Values estimated by a neural network for real and hypothetical materials (not first-principles results)

According to ML-DFT (r2SCAN), Zn₄Ni₂Ti₅ (Pbam) has a visible light transmittance of a 10 nm film of 22.4 %.

According to ML-DFT (r2SCAN), Pt₃Sn₆Ag₂Al₂Mg (P-1) has a visible light transmittance of a 10 nm film of 17.9 %.

At the ML-DFT (r2SCAN) level, Pt₃La₂Si (Fmmm) shows a visible light transmittance of a 10 nm film of 34.0 %.

According to ML-DFT (r2SCAN), PdPtInB (P21/m) has a visible light transmittance of a 10 nm film of 25.5 %.

According to ML-DFT (r2SCAN), TaY₂Ca (P4/mmm) has a visible light transmittance of a 10 nm film of 33.5 %.

According to ML-DFT (r2SCAN), NbMoC₂ (R-3m) has a visible light transmittance of a 10 nm film of 29.1 %.

At the ML-DFT (r2SCAN) level, Ga₂W₄C₃ (P-6m2) shows a visible light transmittance of a 10 nm film of 24.7 %.

At the ML-DFT (r2SCAN) level, Pt₄Rh₃Fe (I4/mmm) shows a visible light transmittance of a 10 nm film of 12.6 %.

At the ML-DFT (r2SCAN) level, IrCu₂Ga₂Ca₂S (R3m) shows a visible light transmittance of a 10 nm film of 41.0 %.

According to ML-r2SCAN+rVV10, Ag₃CuGeSb₂Se₈ (Imm2) has a visible light transmittance of a 10 nm film of 37.0 %.

At the ML-DFT (r2SCAN) level, Zn₁₅Ag₂La₂ (R-3m) shows a visible light transmittance of a 10 nm film of 16.8 %.

At the ML-DFT (r2SCAN) level, Mn₄V₃Nb (Pmmm) shows a visible light transmittance of a 10 nm film of 24.3 %.